# A fitted model's guesses

[ML-DFT (r2SCAN)] tetragonal Mo1 Ni14 Si1 (space group P4/mmm, no. 123): lowest plasmon = 14 eV
[ML-DFT (r2SCAN)] orthorhombic Al1 Sc2 Si1 Tb7 Ti5 (space group Pbam, no. 55): lowest plasmon = 14 eV
[ML-DFT (r2SCAN)] orthorhombic Cu2 In3 La3 (space group Cmcm, no. 63): lowest plasmon = 12 eV
[ML-DFT (r2SCAN)] Hf4Ni2SbAs (space group R3m): lowest plasmon = 18 eV
[ML-DFT (r2SCAN)] Sc6AsP2Se3 (space group C2/m): lowest plasmon = 11 eV
[ML-DFT (r2SCAN)] monoclinic Ga4 O6 Ti1 Zr1 (space group P2₁/c, no. 14): lowest plasmon = 7 eV
[ML-DFT (r2SCAN)] MnCu5Ga2 (space group P4/mmm): lowest plasmon = 15 eV
[ML-DFT (r2SCAN)] PtZn5 (space group I4/mcm): lowest plasmon = 14 eV
[ML-DFT (r2SCAN)] tetragonal Au4 Ba2 Si3 V1 (space group P-4m2, no. 115): lowest plasmon = 12 eV
[ML-DFT (r2SCAN)] orthorhombic Ba3 Bi4 Sn3 (space group Cmmm, no. 65): lowest plasmon = 11 eV
[ML-DFT (r2SCAN)] tetragonal Ge3 La2 Sb1 Se4 (space group P-4m2, no. 115): lowest plasmon = 15 eV
[ML-DFT (r2SCAN)] La2IrSb (space group P21/m): lowest plasmon = 13 eV
[ML-DFT (r2SCAN)] Mg4WRh5 (space group P4/mmm): lowest plasmon = 15 eV
[ML-DFT (r2SCAN)] orthorhombic Al1 Mg5 Ni2 (space group Amm2, no. 38): lowest plasmon = 13 eV
[ML-DFT (r2SCAN)] tetragonal Ba1 Co2 P2 (space group I4/mmm, no. 139): lowest plasmon = 14 eV
[ML-r2SCAN+rVV10] BaSrCuZn (space group R3m): lowest plasmon = 6 eV
[ML-DFT (r2SCAN)] tetragonal Pd9 Sb1 Ta2 (space group P4/mmm, no. 123): lowest plasmon = 13 eV
[ML-DFT (r2SCAN)] cubic Ir1 Pd1 Sc1 Sn1 (space group F-43m, no. 216): lowest plasmon = 14 eV
[ML-DFT (r2SCAN)] tetragonal Ag1 Au2 Sc3 (space group P4/mmm, no. 123): lowest plasmon = 12 eV
[ML-DFT (r2SCAN)] orthorhombic Ga1 Pt1 Sr2 (space group Amm2, no. 38): lowest plasmon = 8 eV
[ML-DFT (r2SCAN)] SeY2Pt (space group Cmcm): lowest plasmon = 14 eV
[ML-DFT (r2SCAN)] trigonal Au6 Ca2 In1 (space group P-3m1, no. 164): lowest plasmon = 10 eV
[ML-DFT (r2SCAN)] tetragonal Al3 Pd1 Y1 (space group I-4m2, no. 119): lowest plasmon = 14 eV
[ML-DFT (r2SCAN)] cubic Ni2 Pd2 Sn2 Ti1 Zr1 (space group F-43m, no. 216): lowest plasmon = 14 eV